Estimated by a model fitted to DFT

P6/mmm HfB2(0001) on F-43m InSb(111)A by ML-predicted r2SCAN+rVV10 (remark: this method failed a lab check: work of separation) -> work of separation 2.97 J/m²
tetragonal TiAl(001) deposited on trigonal MgBe<sub>2</sub>N<sub>2</sub>(0001) by ML-predicted r2SCAN+rVV10 (remark: this method failed a lab check: work of separation) -> work of separation 2 J/m²
Cu(001) coating on diamond-type C(110) by ML-predicted r2SCAN+rVV10 (remark: this method failed its lab check) -> work of separation 3.29 J/m²
tetragonal MnPt(001) deposited on cubic Al(100) by ML-predicted r2SCAN+rVV10 -> work of separation 5.04 J/m²
hexagonal Hf(10-10) deposited on cubic Cu(111) by ML-predicted r2SCAN+rVV10 -> work of separation 3.7 J/m²
hexagonal Co(0001) deposited on cubic PdAs<sub>2</sub>(110) by ML-predicted r2SCAN+rVV10 -> work of separation 2.45 J/m²
tetragonal Rb<sub>2</sub>HgO<sub>2</sub>(001) deposited on cubic BaZrO<sub>3</sub>(110) by ML-predicted r2SCAN+rVV10 -> work of separation 0.31 J/m²
rhombohedral PtCoO<sub>2</sub>(01-12) deposited on orthorhombic GeSe(100) by ML-predicted r2SCAN+rVV10 (remark: this method failed a lab check: work of separation) -> work of separation 0.96 J/m²